Estimated by a model fitted to DFT

Calculations on Ru migration by the interstitial mechanism in ZrO2 (P42/nmc) (tetragonal, charge +2) with ML-r2SCAN yield a migration barrier of 2.67 eV.
Calculations on copper interstitial migration in fluorite-type CaF$_{2}$ (q=0) with surrogate HSE06 yield a migration barrier of 1.09 eV.
Calculations on chromium interstitial migration in corundum Al$_{2}$O$_{3}$ (q=+1) with ML-r2SCAN yield a migration barrier of 3.26 eV.
Calculations on chromium interstitial migration in orthorhombic YF$_{3}$ (q=+3) with ML-predicted r2SCAN yield a migration barrier of 1.91 eV.
Calculations on V$_\text{As}$-mediated N$_\text{As}$ diffusion in AlAs (q=+1) with ML-HSE06 yield a migration barrier of 2.74 eV.
Calculations on tungsten interstitial migration in GaP (q=+6) with surrogate r2SCAN yield a migration barrier of 2.62 eV.
Calculations on V$_\text{O}$-mediated F$_\text{O}$ diffusion in bixbyite Sc$_{2}$O$_{3}$ (q=+1) with surrogate r2SCAN yield a migration barrier of 2.22 eV.
Calculations on W migration by the interstitial mechanism in Si2N2O (Cmc21) (orthorhombic, charge +1) with surrogate r2SCAN yield a migration barrier of 0.79 eV.
Calculations on V$_\text{Ta}$-mediated As$_\text{Ta}$ diffusion in rock salt TaC with ML-predicted r2SCAN yield a migration barrier of 4.48 eV.
With ML-predicted HSE06, we obtain for La migration by the interstitial mechanism in C (Fd-3m) (diamond-cubic, charge +1) a migration barrier of 3.2 eV.
Calculations on V$_\text{O}$-mediated C$_\text{O}$ diffusion in ZnO (q=+2) with surrogate r2SCAN yield a migration barrier of 1.68 eV.
With ML-predicted r2SCAN, we obtain for V$_\text{Ga}$-mediated Lu$_\text{Ga}$ diffusion in β-Ga$_{2}$O$_{3}$ (q=-3) a migration barrier of 2.12 eV.
Calculations on C migration by the vacancy mechanism in ZnSe (F-43m) (zinc-blende, on Se's site, paired with a vacancy of Se, charge -2) with ML-predicted r2SCAN yield a migration barrier of 2.28 eV.
With surrogate HSE06, we obtain for vanadium interstitial migration in anatase TiO$_{2}$ (q=+2) a migration barrier of 1.27 eV.
With ML-r2SCAN, we obtain for scandium interstitial migration in 3C-SiC (q=+3) a migration barrier of 2.92 eV.
Calculations on Ti migration by the interstitial mechanism in ZnS (F-43m) (zinc-blende, charge +4) with ML-estimated r2SCAN yield a migration barrier of 1.92 eV.
With estimated HSE06, we obtain for tellurium interstitial migration in hexagonal La$_{2}$O$_{3}$ (q=-2) a migration barrier of 0.95 eV.
Calculations on V$_\text{O}$-mediated N$_\text{O}$ diffusion in monoclinic HfO$_{2}$ (q=+1) with ML-estimated r2SCAN yield a migration barrier of 2.26 eV.
With ML-estimated HSE06, we obtain for hydrogen interstitial migration in rhombohedral LaAlO$_{3}$ (q=+1) a migration barrier of 0.54 eV.
Calculations on Nb migration by the interstitial mechanism in ZnTe (F-43m) (zinc-blende, charge +5) with ML-estimated r2SCAN yield a migration barrier of 1.86 eV.
With ML-predicted HSE06, we obtain for V$_\text{Ga}$-mediated Ti$_\text{Ga}$ diffusion in GaSb (q=-4) a migration barrier of 1.96 eV.
Calculations on molybdenum interstitial migration in GaN (q=+1) with estimated r2SCAN yield a migration barrier of 1.31 eV.
Calculations on S migration by the interstitial mechanism in BeO (P63mc) (wurtzite, charge +2) with ML-estimated r2SCAN yield a migration barrier of 2.24 eV.
Calculations on Co migration by the interstitial mechanism in CdTe (F-43m) (zinc-blende, charge +3) with estimated r2SCAN yield a migration barrier of 0.83 eV.